We used a machine-learned model to estimate what the named method would give for every value below; these are not calculations or measurements. Some random noise has been added.

Next is W(110) on rock salt-type NaF(001) with a sheet density of 2.4e14 Ti atoms per cm² trapped beneath the film (remark: this method failed a lab check: a work of adhesion's change between two substrates), where ML-r2SCAN+rVV10 puts the film-substrate work of separation (including relaxation, with the impurity remaining on the surface where it is more stable) at 0.9 J/m2.
Property: relaxed work of separation (impurity left on the energetically preferred surface); system: MgF2(101) (rutile structure) coated with Rh(111), with 8.9e14 atoms/cm² of C at the boundary (remark: this method failed a lab check: a work of adhesion's change between two substrates); ML-r2SCAN+rVV10 value: 0.38 J/m².
Going by ML-r2SCAN+rVV10, the relaxed adhesion energy (work per area to split the interface, minimized over which surface keeps the impurity) for Ag(001)/Ru-ended RuSi(111) (caesium chloride structure) with H at a dose of 9.4e14 cm^-2 between film and substrate (remark: this method has passed no lab check, and failed one on pairs that react) should be about 1.9 J/m2.
The relaxed work of separation obtained with ML-r2SCAN for Pt(001) on HfO2(101) (tetragonal zirconia structure) with a sheet density of 5.6e14 B atoms per cm² where the two meet (remark: not checked against measurements) is about 1.1 J/m2.
ML-r2SCAN+rVV10 predicts the relaxed separation work (lower of the values for leaving the impurity on the film or on the substrate) for Cr(110) on rock salt-type MgO(110) with 4.0e14 atoms/cm² of N between them (remark: this method failed a lab check: a work of adhesion's change between two substrates) to be 1.98 J/m².
Method: ML-r2SCAN; property: film-substrate work of separation (including relaxation, with the impurity remaining on the surface where it is more stable); structure: a layer of Cu(111) on a substrate of Pd2Si(10-11) (Fe2P structure) with 5.9 S atoms per square nanometre sandwiched between them (remark: not checked against measurements); value: about 0.88 J/m².
The ML-r2SCAN+rVV10 value of the relaxed work of separation for an interface holding N at 8.3 atoms per nm² between Au(111) and Pt-ended PtCoO2(0001) (delafossite structure) (remark: this method has passed no lab check, and failed one on pairs that react) is 0.5 J/m2.
We report the ML-r2SCAN work of adhesion (energy per area to part the interface into relaxed surfaces, leaving the impurity where the energy is lower) for Cu(111) on corundum-type In2O3(0001) with C impurities at 1.0e15 cm⁻² trapped beneath the film (remark: not checked against measurements) as 0.9 J/m2.
The table lists the ML-r2SCAN relaxed work of adhesion for the Sb(0001)/rock salt-type NaCl(001) interface after the addition of Cl impurities at 8.9e14 cm⁻² (remark: not checked against measurements) as 0.0 J/m2.
Property: relaxed adhesion energy (work per area to split the interface, minimized over which surface keeps the impurity); system: a film of Y(0001) on δ-MoN-type MoN(10-10) with 7.8 atoms of N per square nanometre at the interface (remark: not checked against measurements); ML-r2SCAN value: 0.50 J/m2.
We report the ML-r2SCAN+rVV10 relaxed separation work for W(110) on Si-ended Ti3SiC2(0001) (312 MAX structure) with Cl at 0.50 monolayer coverage trapped beneath the film (remark: this method has passed no lab check, and failed one on pairs that react) as 0.59 J/m².
